1. La12Mn6Sb [R-3], (21-31) surface: ML-r²SCAN specific surface energy 0.8 J/m2
2. orthorhombic WTiC(010) slab [Pca21]: ML-r²SCAN specific surface energy 3.1 J/m2
3. monoclinic Y2ScMnNi3Ge6(101) slab [C2/m]: ML-GGA-PBEsol specific surface energy 1.4 J/m2
4. cubic Cu6MnBiSe8(311) slab [F-43m]: ML-r²SCAN specific surface energy 0.4 J/m2
5. TaNiAl [Amm2], (010) surface: ML-RPBE specific surface energy 2.2 J/m2
6. orthorhombic neodymium oxide (Nd2O3) [Cmc21], (130) slab: ML-r²SCAN specific surface energy 1.0 J/m2
7. orthorhombic CaCdCo2O5(011) slab [Pbca]: ML-r²SCAN specific surface energy 1.1 J/m2
8. orthorhombic La2CdS4(110) slab [Pnma]: ML-r²SCAN specific surface energy 0.6 J/m2